Neural-network predictions for possibly hypothetical materials

Task: estimate the ML-r²SCAN+rVV10 with HSE06 band edges result for Ru(0001) deposited on YAlO3(001).
Answer: Schottky barrier height for electrons 3.54 eV

Task: estimate the ML-r²SCAN+rVV10 with HSE06 band edges result for Ga(010) deposited on BaO(001).
Answer: Schottky barrier height for electrons 1.33 eV

Task: estimate the ML-r²SCAN+rVV10 with HSE06 band edges result for NiAl(110) deposited on SnO2(110).
Answer: Schottky barrier height for electrons -0.32 eV

Task: estimate the ML-r²SCAN+rVV10 with HSE06 band edges result for Pd(111) deposited on La2O3(0001).
Answer: Schottky barrier height for electrons 2.92 eV

Q: What does ML-r²SCAN+rVV10 with HSE06 band edges give for Mo(110) deposited on BaO-terminated BaZrO3(001)?
A: The Schottky barrier height for electrons is 1.01 eV.

Task: estimate the ML-r²SCAN+rVV10 with HSE06 band edges result for Ta(110) on BeAl2O4(100) (olivine structure).
Answer: Schottky barrier height for electrons 4.34 eV

Q: What does ML-r²SCAN+rVV10 with HSE06 band edges give for TiN(001) deposited on TiO2-terminated SrTiO3(001)?
A: The Schottky barrier height for electrons is -0.02 eV.

Q: What does ML-r²SCAN+rVV10 with HSE06 band edges give for Pd(001) on Zr-ended CaZrO3(010) (orthorhombic perovskite structure)?
A: The Schottky barrier height for electrons is 2.92 eV.

Q: What does ML-r²SCAN+rVV10 with HSE06 band edges give for Pd(111) deposited on corundum-structured Al2O3(11−20)?
A: The Schottky barrier height for electrons is 3.81 eV.

Task: estimate the ML-r²SCAN+rVV10 with HSE06 band edges result for Pb(001) on Mg2SiO4(100) (olivine structure).
Answer: Schottky barrier height for electrons 3.59 eV

Q: What does ML-r²SCAN+rVV10 with HSE06 band edges give for V(110) on SnO2(110) (rutile structure)?
A: The Schottky barrier height for electrons is -0.49 eV.

Q: What does ML-r²SCAN+rVV10 with HSE06 band edges give for Pd(111) deposited on TeO2(100)?
A: The Schottky barrier height for electrons is 2.15 eV.

Task: estimate the ML-r²SCAN+rVV10 with HSE06 band edges result for NiAl(110) deposited on HfGeO4(112).
Answer: Schottky barrier height for electrons 2.50 eV

Q: What does ML-r²SCAN+rVV10 with HSE06 band edges give for Rh(001) deposited on BaO(001)?
A: The Schottky barrier height for electrons is 1.45 eV.

Q: What does ML-r²SCAN+rVV10 with HSE06 band edges give for Co(0001) deposited on BaF2(111)?
A: The Schottky barrier height for electrons is 3.29 eV.

Q: What does ML-r²SCAN+rVV10 with HSE06 band edges give for Nb(110) on Sn-ended CaSnO3(010) (orthorhombic perovskite structure)?
A: The Schottky barrier height for electrons is 0.61 eV.

Q: What does ML-r²SCAN+rVV10 with HSE06 band edges give for In(101) deposited on LiTaO3(11−20)?
A: The Schottky barrier height for electrons is 0.92 eV.

Q: What does ML-r²SCAN+rVV10 with HSE06 band edges give for Ni(111) on TiO2-ended BaTiO3(001) (cubic perovskite structure)?
A: The Schottky barrier height for electrons is 0.14 eV.

Q: What does ML-r²SCAN+rVV10 with HSE06 band edges give for Cu(001) deposited on LiTaO3(10−10)?
A: The Schottky barrier height for electrons is 1.31 eV.

Task: estimate the ML-r²SCAN+rVV10 with HSE06 band edges result for TiN(001) deposited on MgWO4(−111).
Answer: Schottky barrier height for electrons 0.43 eV

Task: estimate the ML-r²SCAN+rVV10 with HSE06 band edges result for W(110) deposited on Ti-terminated PbTiO3(100).
Answer: Schottky barrier height for electrons 0.41 eV

Q: What does ML-r²SCAN+rVV10 with HSE06 band edges give for K(110) deposited on BaO-terminated BaTiO3(001)?
A: The Schottky barrier height for electrons is 0.34 eV.

Task: estimate the ML-r²SCAN+rVV10 with HSE06 band edges result for Hf(0001) deposited on Sr-terminated SrZrO3(010).
Answer: Schottky barrier height for electrons 0.74 eV

Q: What does ML-r²SCAN+rVV10 with HSE06 band edges give for Ir(111) on Hf-ended SrHfO3(101) (orthorhombic perovskite structure)?
A: The Schottky barrier height for electrons is 3.20 eV.